Surrogate-model predictions

## wurtzite GaN, S_N-W_Ga complex
ML-predicted HSE06 results
binding energy at E_F = the valence band's top: -1.85 eV

## monoclinic HfO2, complex of P in place of one Hf atom and Y at a Hf site
ML-predicted HSE06 results
binding energy for all-neutral constituents: 4.37 eV

## silicon, Cr_i-Mn_i complex
ML-HSE06 results
remark: shallow levels aren't counted
+2/+1 thermodynamic level (from VBM): 0.37 eV

## bixbyite In2O3, W on In's site next to interstitial Cl
ML-HSE06 results
binding energy at E_F = mid-gap: -0.99 eV

## 4H-SiC in P63mc, F on the C sublattice and one Al atom in place of a host C atom on neighbouring sites
surrogate HSE06 results
binding energy (positive if they attract) (Al_C(0) + F_C(+1) → Al_C–F_C(+1)): 1.88 eV

## β-Ga2O3, As on the O site paired with a missing O atom
ML-estimated HSE06 results
reaction energy gain for As_O(-1) + v_O(0) → As_O–v_O(-1): 0.65 eV

## m-ZrO2, single W atom replacing Zr next to Cl on the O sublattice
estimated HSE06 results
charge-conserving binding energy for Cl_O(0) + W_Zr(-1) → Cl_O–W_Zr(-1): 0.91 eV

## wurtzite aluminum nitride in #186, vanadium interstitial defect neighboring W on the Al site
estimated hybrid DFT (HSE06) results
binding energy Eb for W_Al^{-1} + vanadium_i^{0} ⇌ (W_Al-vanadium_i)^{-1} (energy released on pairing): 2.1 eV

## α-Al2O3, Cl on O's site next to interstitial Be
surrogate HSE06 results
binding energy of the complex formed via Cl_O(+1) + Be_i(0) → Cl_O–Be_i(+1): 0.38 eV

## litharge-type SnO, S_O substitutional defect as a nearest neighbour of an empty Sn lattice site
estimated HSE06 results
remark: shallow levels aren't counted
transition level for -1/-2 relative to the VBM: 0.5 eV

## germanium, Bi at a Ge site beside Be replacing a Ge atom
ML-estimated HSE06 results
binding energy (positive if they attract) (Be_Ge(-2) + Bi_Ge(+1) → Be_Ge–Bi_Ge(-1)): 0.83 eV

## beta-Si3N4 in P63/m, Hf in place of one Si atom beside Cd substituting for Si
ML-predicted HSE06 results
binding energy (positive if they attract) (Cd_Si(-2) + Hf_Si(0) → Cd_Si–Hf_Si(-2)): 0.14 eV